Estimated by a model fitted to DFT

Formula & Symmetry & System & Functional & Migration barrier [eV] \\
\hline
bulk 2H-WS$_{2}$ & - & lithium interstitial migration, 1+ charge state & ML-estimated DFT-r2SCAN & 0.6 \\
polar orthorhombic HfO$_{2}$ & - & diffusion of oxygen-site iodine via oxygen vacancies, 1+ charge state & ML-DFT-r2SCAN & 2.85 \\
Si & Fd-3m & vanadium migration by the vacancy mechanism, diamond-cubic, on Si's site, paired with a vacancy of Si, charge 0 & estimated DFT-r2SCAN & 1.74 \\
zinc-blende BN & - & diffusion of boron-site beryllium via boron vacancies, 4- charge state & surrogate DFT-r2SCAN & 2.95 \\